Approximate values: calculated results with some random noise added.

Going by approximate DFT (r2SCAN), the unrelaxed work of separation for Ni₃Co in contact with a-SiO₂ (remark: a learned potential made the glass) should be 1.21 J/m².
[approximate r2SCAN (VASP, on a learned potential's structure, coarse mesh)] The segregation energy per defect for a Σ5(310) grain boundary in Cu with O in hole 1 and O in hole 2 and O in hole 3 is -1.44 eV.
Evaluating the hole barrier for P63/mmc Cr2AlC(0001) on P-3m1 CaMg2Sb2(0001) (remark: this method failed a lab check: a barrier's change between two metals on one substrate) with approximate r2SCAN+rVV10 with HSE06 band edges gives 0.74 eV.
Property: binding energy (positive if they attract) (between neutral defects); system: a P substitutional on Si adjacent to a N substitutional on O in zircon-type ZrSiO₄; approximate hybrid DFT (HSE06) value: about 4.52 eV.
The approximate hybrid DFT (HSE06) result for the transition level above valence band (-1/-2) of a W monovacancy adjacent to a Mo substitutional on W in 2H-WS₂ (P6₃/mmc) is 0.3 eV.
Applied to the interface between the GaAs film and the Ge(001) substrate, approximate DFT (r2SCAN) gives the conduction band offset (GaAs less Ge) as about -0.15 eV.
We report the approximate r2SCAN (VASP, cutoff ev: 450, mesh ang: 32) segregation energy per defect for a Σ27(115) grain boundary in Co with B for its tight atom as -1.62 eV.
With approximate DFT (r2SCAN), the free energy of segregation to grain boundaries for the B impurity in HCP Co at T = 500 K is -0.8 eV.
Here the unrelaxed work of separation for ML Bi₂Se₃ supported on Cu(100) (remark: the sheet didn't stay whole) is given by approximate r2SCAN+rVV10 as about 2.05 J/m².
The metastable transition level above valence band (-2/-3) that approximate DFT (r2SCAN) assigns to a Si-on-Hf antisite defect adjacent to a F substitutional on O in HfSiO₄ (I4₁/amd) is 6.27 eV.
System: the N self-interstitial in wurtzite AlN; functional: approximate PBE0; transition level above valence band (+3/+2): about 0.61 eV.
Here the unrelaxed work of separation for ML WSSe (S side down) supported on Co(10-10) is given by approximate r2SCAN+rVV10 as about 0.86 J/m².
In approximate DFT (r2SCAN), the transition level above valence band (+1/0) associated with the O self-interstitial adjacent to a Ge substitutional on Si in quartz (SiO₂) (P3₂21) is about 0.54 eV.
Applied to a Ga monovacancy adjacent to an As substitutional on N in wurtzite GaN (P6₃mc) (remark: As_N–v_Ga can rearrange into a lower defect), approximate DFT (r2SCAN) gives the lowest energy found relative to the nearest pair (charge -3, 3.73 Å apart) as 1.73 eV.
Method: approximate DFT (r2SCAN); property: segregation energy (from the interior of In0.5Al0.5As); structure: C substituting for As at the In₀.₅Al₀.₅As/In₀.₅Ga₀.₅As(001) heterointerface (2D concentration of 0.72×10¹⁴ atoms per cm²); value: about -0.1 eV.
Within the approximate r2SCAN+rVV10 with HSE06 band edges approximation, the hole barrier from the lower sheet into the upper for TiNBr/arsenene bilayer (remark: unreliable, as it has next to no gap; this method failed a lab check: barrier for holes) takes the value 0.97 eV.
[approximate DFT (r2SCAN)] The shift of the band offsets (GaAs less Ge) for the GaAs/Ge(001) interface containing O interstitials (2D concentration of 0.78×10¹⁴ atoms per cm²) (remark: a nearly equal site gives another shift) is about 0.03 eV.
